Estimates for ideal, clean interfaces

Formula  Theory  Remark  Result
Fm-3m NiSi2(110) on Fm-3m SrS(100)  ML-estimated r2SCAN+rVV10  this method failed a lab check: work of separation  separation work 0.53 J/m^2
Au(111) on LaAlO3(10−10) (rhombohedral perovskite structure)  ML-estimated r2SCAN+rVV10  this method failed a lab check: a work of adhesion's change between two substrates  ideal work of separation (W_sep) 0.75 J/m^2
Y(0001) in contact with WO3(010)  ML-estimated r2SCAN+rVV10  this method failed a lab check: a work of adhesion's change between two substrates  ideal work of separation (W_sep) 3.84 J/m^2
Fd-3m CoCr2O4(100)/P4/nmm NdOBr(001)  ML-estimated r2SCAN+rVV10  -  separation work 0.93 J/m^2